# Approximate values from a learned model for materials that may not exist

Formula & Method & Remark & Result \\
\hline
GaAs/In$_{0.1875}$Al$_{0.8125}$As heterojunction, strained to In$_{0.375}$Al$_{0.625}$P (001) & ML-HSE06 + SOC & this method failed a lab check & VBO (GaAs relative to In$_{0.1875}$Al$_{0.8125}$As) 0.39 eV \\
In$_{0.1875}$Al$_{0.8125}$Sb/Al$_{0.0625}$Ga$_{0.9375}$Sb heterojunction, strained to InAs (001) & ML-HSE06 + SOC & this method failed a lab check & VBO (In$_{0.1875}$Al$_{0.8125}$Sb relative to Al$_{0.0625}$Ga$_{0.9375}$Sb) -0.27 eV \\
Al$_{0.125}$Ga$_{0.875}$As/Al$_{0.25}$Ga$_{0.75}$As heterojunction, strained to GaP (110) & ML-HSE06 + SOC & this method failed a lab check & VBO (Al$_{0.125}$Ga$_{0.875}$As relative to Al$_{0.25}$Ga$_{0.75}$As) 0.08 eV \\
In$_{0.125}$Al$_{0.875}$As$_{0.125}$P$_{0.875}$/In$_{0.0625}$Al$_{0.9375}$As$_{0.5}$P$_{0.5}$ heterojunction, strained to Ge (001) & ML-HSE06 + SOC & this method failed a lab check & VBO (In$_{0.125}$Al$_{0.875}$As$_{0.125}$P$_{0.875}$ relative to In$_{0.0625}$Al$_{0.9375}$As$_{0.5}$P$_{0.5}$) -0.11 eV \\
Hg0.1875Mg0.8125Se/In0.125Ga0.875As0.625Sb0.375 on InP(001) & ML-HSE06 + SOC & this method failed a lab check & VBO (Hg$_{0.1875}$Mg$_{0.8125}$Se relative to In$_{0.125}$Ga$_{0.875}$As$_{0.625}$Sb$_{0.375}$) -1.63 eV \\
Zn0.875Cd0.125Se/Al0.25Ga0.75P on AlAs0.0625P0.9375(001) & ML-HSE06 + SOC & this method failed a lab check & VBO (Zn$_{0.875}$Cd$_{0.125}$Se relative to Al$_{0.25}$Ga$_{0.75}$P) -0.11 eV \\
In$_{0.8125}$Al$_{0.125}$Ga$_{0.0625}$As/InP heterojunction, strained to InP (001) & ML-HSE06 + SOC & this method failed a lab check & VBO (In$_{0.8125}$Al$_{0.125}$Ga$_{0.0625}$As relative to InP) 0.47 eV \\
In$_{0.375}$Ga$_{0.625}$As$_{0.3125}$P$_{0.6875}$/In$_{0.375}$Al$_{0.5}$Ga$_{0.125}$As heterojunction, strained to InP (001) & ML-HSE06 + SOC & this method failed a lab check & VBO (In$_{0.375}$Ga$_{0.625}$As$_{0.3125}$P$_{0.6875}$ relative to In$_{0.375}$Al$_{0.5}$Ga$_{0.125}$As) 0.13 eV \\
GaAs$_{0.125}$P$_{0.875}$/ZnS$_{0.6875}$Te$_{0.3125}$ heterojunction, strained to GaAs (001) & ML-HSE06 + SOC & this method failed a lab check & VBO (GaAs$_{0.125}$P$_{0.875}$ relative to ZnS$_{0.6875}$Te$_{0.3125}$) 0.27 eV \\
InAs/In$_{0.375}$Al$_{0.375}$Ga$_{0.25}$As$_{0.5}$Sb$_{0.5}$ heterojunction, strained to InP (001) & ML-HSE06 + SOC & this method failed a lab check & VBO (InAs relative to In$_{0.375}$Al$_{0.375}$Ga$_{0.25}$As$_{0.5}$Sb$_{0.5}$) -0.23 eV \\
GaAs/In$_{0.1875}$Al$_{0.8125}$As$_{0.125}$P$_{0.875}$ heterojunction, strained to InP (001) & ML-HSE06 + SOC & this method failed a lab check & VBO (GaAs relative to In$_{0.1875}$Al$_{0.8125}$As$_{0.125}$P$_{0.875}$) 0.70 eV \\
MgSe/In$_{0.0625}$Ga$_{0.9375}$As$_{0.3125}$Sb$_{0.6875}$ heterojunction, strained to InP (110) & ML-HSE06 + SOC & this method failed a lab check & VBO (MgSe relative to In$_{0.0625}$Ga$_{0.9375}$As$_{0.3125}$Sb$_{0.6875}$) -2.46 eV \\
CdS$_{0.3125}$Se$_{0.6875}$/InP$_{0.4375}$Sb$_{0.5625}$ heterojunction, strained to InP (001) & ML-HSE06 + SOC & this method failed a lab check & VBO (CdS$_{0.3125}$Se$_{0.6875}$ relative to InP$_{0.4375}$Sb$_{0.5625}$) -1.46 eV \\
InP/In0.0625Al0.9375As0.3125P0.6875 on GaAs(001) & ML-HSE06 + SOC & this method failed a lab check & VBO (InP relative to In$_{0.0625}$Al$_{0.9375}$As$_{0.3125}$P$_{0.6875}$) 0.43 eV \\
Al0.5Ga0.5As0.3125P0.6875/In0.25Al0.375Ga0.375P on GaP(001) & ML-HSE06 + SOC & this method failed a lab check & VBO (Al$_{0.5}$Ga$_{0.5}$As$_{0.3125}$P$_{0.6875}$ relative to In$_{0.25}$Al$_{0.375}$Ga$_{0.375}$P) 0.08 eV \\
AlP/Al0.625Ga0.375As0.25Sb0.75 on In0.25Al0.75Sb(001) & ML-HSE06 + SOC & this method failed a lab check & VBO (AlP relative to Al$_{0.625}$Ga$_{0.375}$As$_{0.25}$Sb$_{0.75}$) -0.55 eV \\
In$_{0.5625}$Al$_{0.1875}$Ga$_{0.25}$P/InP heterojunction, strained to In$_{0.25}$Ga$_{0.75}$As (001) & ML-HSE06 + SOC & this method failed a lab check & VBO (In$_{0.5625}$Al$_{0.1875}$Ga$_{0.25}$P relative to InP) -0.15 eV \\
Zn$_{0.3125}$Cd$_{0.6875}$Se/MgSe$_{0.75}$Te$_{0.25}$ heterojunction, strained to GaSb (001) & ML-HSE06 + SOC & this method failed a lab check & VBO (Zn$_{0.3125}$Cd$_{0.6875}$Se relative to MgSe$_{0.75}$Te$_{0.25}$) 0.32 eV \\
In$_{0.4375}$Ga$_{0.5625}$As/CdS$_{0.5}$Se$_{0.3125}$Te$_{0.1875}$ heterojunction, strained to GaAs (110) & ML-HSE06 + SOC & this method failed a lab check & VBO (In$_{0.4375}$Ga$_{0.5625}$As relative to CdS$_{0.5}$Se$_{0.3125}$Te$_{0.1875}$) 0.63 eV \\
Al0.6875Ga0.3125Sb/In0.6875Al0.3125P0.5Sb0.5 on InP0.5625Sb0.4375(001) & ML-HSE06 + SOC & this method failed a lab check & VBO (Al$_{0.6875}$Ga$_{0.3125}$Sb relative to In$_{0.6875}$Al$_{0.3125}$P$_{0.5}$Sb$_{0.5}$) 0.18 eV \\
GaSb/InP$_{0.625}$Sb$_{0.375}$ heterojunction, strained to InAs (001) & ML-HSE06 + SOC & this method failed a lab check & VBO (GaSb relative to InP$_{0.625}$Sb$_{0.375}$) 0.38 eV \\
In$_{0.3125}$Ga$_{0.6875}$As/GaAs$_{0.6875}$P$_{0.3125}$ heterojunction, strained to InP (001) & ML-HSE06 + SOC & this method failed a lab check & VBO (In$_{0.3125}$Ga$_{0.6875}$As relative to GaAs$_{0.6875}$P$_{0.3125}$) -0.05 eV \\
GaN/Mg0.125Zn0.875O on GaN(0001) & ML-HSE06 + SOC & this method failed a lab check & VBO (GaN relative to Mg$_{0.125}$Zn$_{0.875}$O) 0.00 eV \\
In0.25Al0.1875Ga0.5625As/Al0.125Ga0.875As on Ge(110) & ML-HSE06 + SOC & this method failed a lab check & VBO (In$_{0.25}$Al$_{0.1875}$Ga$_{0.5625}$As relative to Al$_{0.125}$Ga$_{0.875}$As) 0.10 eV \\